Estimated by a model fitted to DFT

formula & case & functional & remark & result \\
\hline
alpha-Al2O3 & substitutional C on the O site as a nearest neighbour of Be substituting for Al & surrogate HSE06 & shallow levels aren't counted & transition level above valence band (+1/-1) 3.7 eV \\
4H-SiC & K_i interstitial paired with an extra, interstitial N atom & ML-predicted HSE06 & shallow levels aren't counted & ε(+2/+1) above the valence band maximum 0.47 eV \\